compound & space group & method & electron-phonon resistivity at 300 K [micro-ohm cm] \\
\hline
Ni2Ga2Cr3Al & Cm, #8 & ML-DFT-r2SCAN & 67 \\